Calculated results with some random noise added

{"compound": "theta-aluminum(III) oxide", "system": "Hf-F pair (Hf_Al–F_O)", "method": "approximate HSE06", "pairing energy for (F_O-Hf_Al)^{-2} from F_O^{-1} + Hf_Al^{-1} (energy released on pairing) [eV]": 1.36}
{"compound": "monoclinic HfO2", "space_group": "P21/c", "system": "In on Hf's site next to a vacancy of O", "method": "approximate HSE06", "pairing energy for neutral defects (energy released on pairing) [eV]": 4.19}